In place of calculations or measurements, all entries below give a machine-learned model's estimate of what the named method would yield. Some random noise has been added.

This section concerns one O atom in place of a host Si atom immediately neighbouring one Hf atom in place of a host Ge atom in SiGe (F-43m), whose binding energy (drop in energy from two distant neutral defects to one neutral pair) in ML-HSE06 is about 3.7 eV.
Entry for Br at a site normally held by Ge directly beside Mg on the Ge sublattice in germanium: ML-HSE06 association energy (energy released on pairing, with all species neutral) = 2.64 eV.
For TiN(001) on CrB-type VB(101) with 13.3 H atoms per square nanometre where the two meet (remark: this method has passed no lab check, and failed one on pairs that react), we find the ML-r2SCAN+rVV10 work of separation (relaxed separated slabs minus the joined interface, per unit area, with the impurity on its preferred side) to be about 0.9 J/m2.
Q: What is the ML-HSE06 defect-pair binding energy for the S interstitial directly beside one P atom in place of a host N atom in GaN (remark: all defects neutral)? A: 1.06 eV.
